Estimates for ideal, clean interfaces

Within surrogate r2SCAN+rVV10, the Al (001)–RuB2 (110) (ruthenium diboride type) interface (remark: this method has passed no lab check, and failed one on pairs that react) is found to have an interfacial work of separation of 2.94 J/m2.

Pm-3m PdCu3(111) on P63/mmc NiAs(10-10) was studied in surrogate r2SCAN+rVV10, where its interfacial work of separation equals 2.24 J/m2.

fcc Pd (100) grown on trigonal AgScSe2 (10-12) was studied in surrogate r2SCAN+rVV10 (remark: this method failed a lab check: work of separation), where its interfacial work of separation equals 2.01 J/m2.

FeB-type ZrGe (001) grown on orthorhombic Nb2C (100) was studied in surrogate r2SCAN+rVV10, where its interfacial work of separation equals 2.87 J/m2.

Within surrogate r2SCAN+rVV10, the Os (0001)–C-terminated Ti3AlC (001) (antiperovskite type) interface (remark: this method has passed no lab check, and failed one on pairs that react) is found to have an interfacial work of separation of 4.67 J/m2.

Im-3m Li(110) on P63/mmc Os(10-11) was studied in surrogate r2SCAN+rVV10, where its interfacial work of separation equals 3.08 J/m2.

Within surrogate r2SCAN+rVV10, cubic FeCo (110) grown on tetragonal FePt (100) is found to have an interfacial work of separation of 4.44 J/m2.

the Pb (111)–O-terminated PtCoO2 (0001) (delafossite type) interface was studied in surrogate r2SCAN+rVV10 (remark: this method has passed no lab check, and failed one on pairs that react), where its interfacial work of separation equals 2.42 J/m2.

Within surrogate r2SCAN+rVV10, cubic NiAl (110) grown on orthorhombic Ag2SO4 (011) (remark: this method failed a lab check: work of separation) is found to have an interfacial work of separation of 1.9 J/m2.

Within surrogate r2SCAN+rVV10, Im-3m Ta(100) on P42/mnm IrO2(110) is found to have an interfacial work of separation of 5.5 J/m2.

tetragonal Hf3Si2 (110) grown on hexagonal LiPd (0001) was studied in surrogate r2SCAN+rVV10, where its interfacial work of separation equals 4.32 J/m2.

Within surrogate r2SCAN+rVV10, P63/mmc C(0001) on Pm-3m LaCd(100) is found to have an interfacial work of separation of 1.14 J/m2.

hexagonal perovskite Ba5Nb4O15 (0001) grown on rhombohedral ZnTiO3 (0001) was studied in surrogate r2SCAN+rVV10, where its interfacial work of separation equals 1.26 J/m2.

Within surrogate r2SCAN+rVV10, monoclinic ScTaO4 (010) grown on orthorhombic Sr2Ge (100) is found to have an interfacial work of separation of 1.08 J/m2.

P63/mmc Hf3Al3C5(0001) on R-3m RbLaS2(0001) was studied in surrogate r2SCAN+rVV10 (remark: this method failed a lab check: work of separation), where its interfacial work of separation equals 0.28 J/m2.

Within surrogate r2SCAN+rVV10, monoclinic Nb2Se3 (10-1) grown on C15 ScNi2 (111) is found to have an interfacial work of separation of 1.84 J/m2.